Neural-network predictions for known or invented materials (not first-principles results)

Ru(0001) on top of IrO2(101)
functional: ML-r2SCAN+rVV10
remark: this method failed a lab check
work of separation: 3.38 J/m²

Na(110) on top of α-cristobalite-type SiO2(101)
functional: ML-r2SCAN+rVV10
remark: this method failed a lab check
work of separation: 0.20 J/m²

Pd(001) on top of ZnTiO3(0001)
functional: ML-r2SCAN+rVV10
remark: this method failed a lab check
work of separation: 1.31 J/m²

Os(0001) on B2O3(01−11) (trigonal boria structure)
functional: ML-r2SCAN+rVV10
remark: this method failed a lab check
work of separation: 0.54 J/m²

Be(0001) on B-ended VB2(0001) (aluminium diboride structure)
functional: ML-r2SCAN+rVV10
remark: this method failed a lab check
work of separation: 3.15 J/m²

Ca(111) on top of ZnWO4(010)
functional: ML-r2SCAN+rVV10
remark: this method failed a lab check
work of separation: 1.98 J/m²

AgMg(110) on top of Ti-terminated PbTiO3(100)
functional: ML-r2SCAN+rVV10
remark: this method failed a lab check
work of separation: 1.27 J/m²

Cu3Au(111) on HfO2(100) (polar orthorhombic hafnia structure)
functional: ML-r2SCAN+rVV10
remark: this method failed a lab check
work of separation: 0.88 J/m²

Sb(0001) on Ca-ended CaZrO3(010) (orthorhombic perovskite structure)
functional: ML-r2SCAN+rVV10
remark: this method failed a lab check
work of separation: 0.37 J/m²

Cu(001) on top of BP(110)
functional: ML-r2SCAN+rVV10
remark: this method failed a lab check
work of separation: 2.39 J/m²

Fe(110) on top of MoC(10−10)
functional: ML-r2SCAN+rVV10
remark: this method failed a lab check
work of separation: 5.27 J/m²

Pd(111) on top of VSi-terminated V3Si(001)
functional: ML-r2SCAN+rVV10
remark: this method failed a lab check
work of separation: 4.84 J/m²

In(101) on top of BeAl2O4(101)
functional: ML-r2SCAN+rVV10
remark: this method failed a lab check
work of separation: 0.71 J/m²

Ni(001) on MoB2(10−14) (rhombohedral MoB2 structure)
functional: ML-r2SCAN+rVV10
remark: this method failed a lab check
work of separation: 4.30 J/m²

CuPd(110) on top of polar orthorhombic hafnia-type HfO2(210)
functional: ML-r2SCAN+rVV10
remark: this method failed a lab check
work of separation: 1.43 J/m²

Li(110) on top of TiSi(110)
functional: ML-r2SCAN+rVV10
remark: this method failed a lab check
work of separation: 1.76 J/m²